Neural-network predictions for materials that may not exist:

Calculations on the V_Y defect in trigonal YSiO3 in #162 (in the growth that favours it most) with ML-r2SCAN with HSE06 band edges (remark: further charges may be stable) yield a defect formation enthalpy with the Fermi energy at midgap of 2.83 eV.
Calculations on tetragonal zirconium cobalt nickel germanide Zr2Co2NiGe in #139 with ML-DFT-r2SCAN (remark: without LO-TO splitting) yield a maximum zone-center phonon frequency (no LO-TO splitting) of 270 cm-1.
With ML-DFT-r2SCAN, we obtain for a hexagonal intermetallic CaAu2Mg3(21-31) slab in #191 a surface formation energy of 0.91 J/m^2.
With ML-DFT-r2SCAN, we obtain for orthorhombic zirconium technetium oxide Zr3Tc2O6 in #63 a modulus of elasticity in shear of 93 GPa.
With ML-r2SCAN+U, we obtain for monoclinic K2Ca3Mn2(P2O7)3 in #4 a formation energy per atom of -2.81 eV/atom.
With ML-r2SCAN, quasi-harmonic to first order, we obtain for hexagonal molybdenum indium boride MoIn3B8 in #191 an average linear CTE at 300 K (r2SCAN) of 9.8 ×10⁻⁶ K⁻¹.
Calculations on a-SiO2/a-HfO2 (oxide layer: 75% Ga + 25% Li) with ML-DFT-r2SCAN (remark: a learned potential made the glass; this method failed a lab check; the HfO2 is largely crystalline) yield a threshold voltage shift of -0.296 V.
With ML-r2SCAN, quasi-harmonic to first order, we obtain for tetragonal intermetallic Mg2Pt9In in #123 an average linear CTE at 300 K (r2SCAN) of 10.7 ×10⁻⁶ K⁻¹.
Calculations on monoclinic Sb2TeSeS in #12 with ML-r2SCAN+rVV10, without spin-orbit coupling, averaged at 300 K, over all directions yield an average effective mass of holes of 0.46 m0.
With ML-r2SCAN+rVV10, we obtain for tetragonal La4V3In3Sn6Bi16 in #122 a modulus of elasticity in shear of 24.6 GPa.
Calculations on the (100) surface of monoclinic YTe3 (yttrium tritelluride) in #12 with ML-r2SCAN+rVV10 yield a vacuum work function of 5.44 eV.
Calculations on the (112) surface of Hf4Zr5 in I4/mmm with ML-DFT-r2SCAN yield a vacuum work function of 3.61 eV.
With ML-DFT-r2SCAN, we obtain for SiLaTiON glass (24.9 at.% Si, 12.6 at.% La, 2 at.% Ti, 36.3 at.% O and 24.2 at.% N) (remark: a learned potential made the glass) a predicted band gap including tail states of 2.59 eV.
Calculations on the (10-11) surface of Ni3SnGe2 in P6/mmm with ML-DFT-r2SCAN yield a vacuum work function of 4.64 eV.
With ML-DFT-r2SCAN, we obtain for Na2LaGe2 in I4/mmm a formation energy per atom of -0.45 eV/atom.
With ML-DFT-r2SCAN, we obtain for a rhombohedral CaAsTe3(01-15) slab in #160 a surface formation energy of 0.19 J/m^2.